Neural-network predictions for materials that may not exist (not simulated directly):

Task: estimate the ML-r2SCAN with HSE06 band edges result for Pd vacancy in Cd2ZnPdO5 [Cmc21] (remark: further charges may be stable).
Answer: transition level above valence band (0/-1) 1.05 eV

Task: estimate the ML-r2SCAN with HSE06 band edges result for Zn on N's site in Zn3(NO4)2 [P21/c] (remark: further charges may be stable).
Answer: transition level above valence band (0/-1) 2.38 eV

Task: estimate the ML-r2SCAN with HSE06 band edges result for a nitrogen substitutional on arsenic (NAs) in TlAgZn2As2S6 [#121] (remark: further charges may be stable).
Answer: transition level above valence band (0/-1) 1.34 eV

Q: What does ML-HSE06 hybrid DFT give for an aluminum substitutional on oxygen (AlO) in CuOCN [#160] (remark: further charges may be stable)?
A: The transition level above valence band (0/-1) is 1.57 eV.

Q: What does ML-r2SCAN with HSE06 band edges give for Fe on Ge's site in Ba2GeO4 [P21/c] (remark: further charges may be stable)?
A: The transition level above valence band (0/-1) is 2.82 eV.

Task: estimate the ML-DD-RSH-CAM result for Li on Sr's site in Sr2CaMoO6 [P21/c] (remark: further charges may be stable).
Answer: transition level above valence band (0/-1) 2.29 eV

Task: estimate the ML-r2SCAN with HSE06 band edges result for a palladium substitutional on oxygen (PdO) in SiO2 [#122] (remark: further charges may be stable).
Answer: transition level above valence band (0/-1) 5.87 eV

Task: estimate the ML-HSE06 hybrid DFT result for a nickel substitutional on aluminum (NiAl) in cubic AlN [#216] (remark: further charges may be stable).
Answer: transition level above valence band (0/-1) 2.29 eV

Task: estimate the ML-r2SCAN+rVV10 with HSE06 band edges result for As on Se's site in CdGa4As4Se [R3m] (remark: further charges may be stable).
Answer: transition level above valence band (0/-1) 0.09 eV

Q: What does ML-HSE06 hybrid DFT give for Cs vacancy in CsPTeO5 [P-1] (remark: further charges may be stable)?
A: The transition level above valence band (0/-1) is 0.72 eV.

Q: What does ML-HSE06 hybrid DFT give for interstitial F in MgPtF6 [R-3] (remark: further charges may be stable)?
A: The transition level above valence band (0/-1) is 2.41 eV.

Task: estimate the ML-r2SCAN with HSE06 band edges result for a germanium substitutional on potassium (GeK) in KZn4P3 [#63] (remark: further charges may be stable).
Answer: transition level above valence band (0/-1) 0.48 eV

Q: What does ML-r2SCAN+rVV10 with HSE06 band edges give for an aluminum substitutional on germanium (AlGe) in GeS [#160] (remark: further charges may be stable)?
A: The transition level above valence band (0/-1) is 0.41 eV.

Q: What does ML-r2SCAN with HSE06 band edges give for a missing hydrogen atom (VH) in C14H11N3O4 [#4] (remark: further charges may be stable)?
A: The transition level above valence band (0/-1) is 2.54 eV.

Task: estimate the ML-r2SCAN with HSE06 band edges result for a nitrogen substitutional on oxygen (NO) in Ti(SeO3)2 [#14] (remark: further charges may be stable).
Answer: transition level above valence band (0/-1) 1.67 eV

Task: estimate the ML-HSE06 hybrid DFT result for a silver-on-arsenic antisite defect (AgAs) in Ag2As3 [#12] (remark: further charges may be stable).
Answer: transition level above valence band (0/-1) 0.37 eV